Surrogate-model predictions

With ML-estimated r²SCAN+rVV10, we obtain for R-3m KSmS2(10-14) on I-42m Cu2CdGeTe4(110) a work per unit area to separate the interface into two free surfaces of 0.49 J/m^2.